1. amorphous titanium-arsenic-sulfur (12 at.% Ti, 46 at.% As and 42 at.% S): ML-r²SCAN+rVV10 (remark: a learned potential made the glass) volumetric mass density 3.59 g cm⁻³
2. amorphous Te22.4Al13.1O64.5: ML-r²SCAN+rVV10 (remark: a learned potential made the glass) volumetric mass density 4.79 g cm⁻³
3. amorphous gallium-germanium-tellurium (5 at.% Ga, 3 at.% Ge and 92 at.% Te): ML-r²SCAN+rVV10 (remark: a learned potential made the glass) volumetric mass density 5.65 g cm⁻³
4. amorphous silver-tellurium-selenium (7 at.% Ag, 45 at.% Te and 48 at.% Se): ML-r²SCAN+rVV10 (remark: a learned potential made the glass) volumetric mass density 5.49 g cm⁻³